Surrogate-model predictions

- 4H-SiC, $\mathrm{B_{C}}$-$\mathrm{Sr_{C}}$ associate: ML-hybrid DFT (HSE06) binding energy (positive if they attract) (between neutral defects) 1.74 eV
- polar orthorhombic HfO$_{2}$, interstitial Bi diffusion, neutral: surrogate hybrid DFT (HSE06) migration barrier 1.34 eV